Output of a DFT surrogate for possibly hypothetical materials (not first-principles results)

ML-DFT-r2SCAN predicts that a dilute solid solution of yttrium in A15 tungsten has a heat of solution from its element of 2.91 eV. ML-r²SCAN with HSE06's shift predicts that Hf0.61Sc0.3La0.09O1.8 glass (remark: a learned potential made the glass; this method failed a lab check) has a predicted Tauc gap of 5.47 eV. ML-DFT-r2SCAN gives a (102)-oriented tetragonal BaHo2ZnO5 surface (space group No. 140) (from the bulk band edges) (remark: 4f levels left out) an ionization potential of 4.73 eV. ML-r²SCANh predicts that monoclinic NaSr23MnMo7N32 (space group No. 8) has a predicted band gap of 1.84 eV.